Estimates for ideal, clean interfaces

F-43m ThNiSn(110) on Fm-3m SrTe(100) by ML-r2SCAN+rVV10 → work of separation 0.87 J/m²
cubic TiW(100) [bcc (100)] on rock-salt ThGe(100) by ML-r2SCAN+rVV10 → work of separation 3.37 J/m²
Tl(0001) on TiO2(001) (anatase structure) by ML-r2SCAN+rVV10 (remark: this method failed a lab check: a work of adhesion's change between two substrates) → work of separation 0.53 J/m²
orthorhombic Ir2Si(001) on cubic La2Hf2O7(110) by ML-r2SCAN+rVV10 (remark: this method failed a lab check: work of separation) → work of separation 1.17 J/m²
tetragonal ZrS(001) on tetragonal TiGa3(001) by ML-r2SCAN+rVV10 → work of separation 2.31 J/m²
Fm-3m Pt(100) on P4/mmm FePt(101) by ML-r2SCAN+rVV10 → work of separation 4.15 J/m²
P63/mmc Ti2GaC(0001) on Fm-3m Mg2Si(111) by ML-r2SCAN+rVV10 (remark: this method failed a lab check: work of separation) → work of separation 2.3 J/m²
rhombohedral BiI3(01-12) on cubic GeTe(111) by ML-r2SCAN+rVV10 → work of separation 0.45 J/m²
Fm-3m Ac(100) on P4/mmm BaNb7O9(001) by ML-r2SCAN+rVV10 → work of separation 2.58 J/m²
ε-Ni3N(0001) on TiAl3-type NbGa3(001) by ML-r2SCAN+rVV10 → work of separation 3.86 J/m²
trigonal TiTe2(0001) on tetragonal Ta3B2(100) by ML-r2SCAN+rVV10 → work of separation 1.68 J/m²
full-Heusler Co2MnSn(111) on tetragonal KrF2(101) by ML-r2SCAN+rVV10 (remark: this method failed a lab check: work of separation) → work of separation 3.95 J/m²
tetragonal Ba2Nb5O9(001) on hexagonal Ti(10-10) by ML-r2SCAN+rVV10 → work of separation 3.08 J/m²
hexagonal TaSi2(0001) on cubic LaCd(111) by ML-r2SCAN+rVV10 → work of separation 2.49 J/m²
WC-type ZrTe(11-20) on cubic CdTe(100) by ML-r2SCAN+rVV10 (remark: this method failed a lab check: work of separation) → work of separation 1.07 J/m²
hexagonal BaAg5(0001) on cubic LaPb3(110) by ML-r2SCAN+rVV10 → work of separation 1.43 J/m²
Na(110)/Sc2Si2O7(110) (thortveitite type) stack by ML-r2SCAN+rVV10 (remark: this method failed a lab check: a work of adhesion's change between two substrates) → work of separation 0.53 J/m²
cubic Ta3Al2C(110) on orthorhombic inverse perovskite Sr3SiO(100) by ML-r2SCAN+rVV10 (remark: this method failed a lab check: work of separation) → work of separation 2.05 J/m²
CsCl-type HoMg(100) on orthorhombic PdSi(101) by ML-r2SCAN+rVV10 → work of separation 3.05 J/m²
hexagonal Tm(0001) on hexagonal BeO(10-10) by ML-r2SCAN+rVV10 (remark: this method failed a lab check: work of separation) → work of separation 1.42 J/m²
orthorhombic Mo2C(101) on face-centered cubic Au(100) by ML-r2SCAN+rVV10 → work of separation 3.17 J/m²
cubic TiN(100) on C49 ZrSi2(021) by ML-r2SCAN+rVV10 → work of separation 1.53 J/m²
cubic AlP(110) on cubic GaAs(100) by ML-r2SCAN+rVV10 → work of separation 1.33 J/m²
MgCu2-type YPt2(110) on cubic LaAlO3(110) by ML-r2SCAN+rVV10 (remark: this method failed a lab check: work of separation) → work of separation 1.92 J/m²